Machine-learning estimates, not calculations

hexagonal molybdenum diselenide (0001) covered by tetragonal zinc tin arsenide (101) | estimated r2SCAN+rVV10 | work of separation 0.25 J/m²
P-3m1 Er2O2Se(0001) on R-3 ZnTiO3(0001) | estimated r2SCAN+rVV10 | work of separation 1.11 J/m²
cubic scandium arsenide (100) covered by hexagonal magnesium(0001) | estimated r2SCAN+rVV10 | work of separation 1.13 J/m²
orthorhombic Pd3S(111) covered by Chevrel-phase Mo3Te4(11-20) | estimated r2SCAN+rVV10 | work of separation 1.46 J/m²
body-centered cubic potassium(110) covered by tetragonal Ta2Se(001) | estimated r2SCAN+rVV10 | work of separation 0.67 J/m²
orthorhombic magnesium germanium nitride (010) covered by body-centered cubic potassium(100) | estimated r2SCAN+rVV10 (remark: this method failed a lab check: work of separation) | work of separation 0.57 J/m²
Pt3Sn(111) on TiAl-terminated Ti3AlN(001) | estimated r2SCAN+rVV10 (remark: this method has passed no lab check, and failed one on pairs that react) | work of separation 3.73 J/m²
tetragonal Sr2Nb5O9(001) covered by tetragonal TaRu(101) | estimated r2SCAN+rVV10 | work of separation 2.13 J/m²
P4mm PbTiO3(210) on F-43m BeTe(110) | estimated r2SCAN+rVV10 | work of separation 0.86 J/m²
rhombohedral RbSmS2(0001) covered by tetragonal dititanium nitride (110) | estimated r2SCAN+rVV10 (remark: this method failed a lab check: work of separation) | work of separation 1.35 J/m²
R-3m SrSn2As2(0001) on Fm-3m Rh(111) | estimated r2SCAN+rVV10 | work of separation 2.18 J/m²
orthorhombic Li2PdO2(001) covered by orthorhombic zirconium digermanide (010) | estimated r2SCAN+rVV10 (remark: this method failed a lab check: work of separation) | work of separation 1.97 J/m²